Properties predicted by machine learning for materials that may not exist

Q: What does ML-r2SCAN+rVV10 with HSE06 band edges give for ML BiOI supported on RuAl(110) (remark: this method failed a lab check)?
A: The n-type Schottky barrier height is -0.47 eV.